However they are worded, all statements below give machine-learned estimates of the named method's results, not calculations or measurements. Some random noise has been added.

Here the binding energy (positive if they attract) (between neutral defects) for a P-for-Si substitution adjacent to a Na-for-Si substitution ($\mathrm{P_{Si}}$–$\mathrm{Na_{Si}}$) in zinc-blende SiGe (ordered mixed crystal) is given by estimated HSE06 as 1.6 eV.
The estimated HSE06 association energy (energy cost of separating the pair) for neutral pair from neutral constituents for a bromine substitutional neighboring a magnesium substitutional in diamond-cubic Ge is 2.5 eV.
For interstitial Ta held at the SnV cluster in diamond-cubic Ge (Fd-3m, No. 227) (remark: all defects neutral), estimated HSE06 gives the interstitial trapping energy as 2.7 eV.
Checked the estimated HSE06 pair binding energy (> 0 is attractive) for neutral pair from neutral constituents for substitutional niobium paired with substitutional lithium in α-germanium and got 2.7 eV.
Estimated HSE06 predicts the attachment energy (one extra neutral interstitial joining a neutral cluster, positive if bound) for the defect in silicon made by adding interstitial S to a dopant-vacancy complex of composition SbV to be about 4.55 eV.
Method: estimated HSE06; property: binding energy (positive if they attract) (between neutral defects); structure: a pair made of oxygen at an interstitial site and a substitutional copper impurity in Si; value: 0.5 eV.
For the binding energy (positive if they attract) (between neutral defects) of a substitutional Co dopant adjacent to Na in an interstitial position in Si-I, estimated HSE06 yields about 1.26 eV.
The predicted total vacancy-dopant binding energy for the BeMg3V complex in diamond-cubic Ge (Fd-3m) (remark: all defects neutral), using estimated HSE06, is 3.7 eV.
Question: For a cluster of three C and one Te substituted next to a vacancy in α-Ge, what is the full dissociation energy (cost of separating the cluster into a vacancy and individual dopants, all neutral) in estimated HSE06? Answer: 3.2 eV.
